None of the values below was calculated or measured; each is a machine-learned estimate of what the named method would yield. Some random noise has been added.

Turning to rhenium replacing titanium adjacent to vanadium replacing titanium in rutile TiO2 (P4_2/mnm, #136), the ML-HSE06 hybrid DFT binding energy (neutral pair from neutral constituents, positive if bound) amounts to 2.4 eV.
Result for a substitutional Be impurity at the Zn site next to a Co interstitial in cubic ZnS, ML-HSE06 hybrid DFT level, pairing energy (neutral pair from neutral constituents, positive means attraction): 1.1 eV.
The short answer is that the ML-HSE06 hybrid DFT association energy (positive means attraction) for neutral pair from neutral constituents for a silicon–phosphorus defect pair (Si<sub>Cu</sub>–P<sub>O</sub>) in cuprous oxide (No. 224) is 1.0 eV.
The short answer is that the ML-HSE06 hybrid DFT binding energy (positive if they attract) (between neutral defects) for a F-for-O substitution adjacent to a Pt interstitial in C-type Sc2O3 is 1.0 eV.
The ML-HSE06 hybrid DFT number for the E_bind for neutral pair from neutral constituents (positive = bound) of interstitial Cr paired with a substitutional Fe impurity (Cr_i–Fe_C) in C (carbon) (Fd-3m, No. 227) is 4.6 eV.
The entry for interstitial Cr next to interstitial Ru in 2H-MoS2 (P63/mmc) records the ML-HSE06 hybrid DFT pairing energy (energy cost of separating the pair) for neutral pair from neutral constituents as 1.1 eV.
The short answer is that the ML-HSE06 hybrid DFT binding energy for neutral pair from neutral constituents (positive if bound) for a pair made of germanium substituting for calcium and the hafnium interstitial in fluorite CaF2 is 2.56 eV.
Our ML-HSE06 hybrid DFT estimate of the pairing energy (energy cost of separating the pair) for neutral defects for an antimony atom occupying an aluminum lattice site adjacent to a germanium atom occupying a lanthanum lattice site in rhombohedral perovskite LaAlO$_3$ is about 1.6 eV.
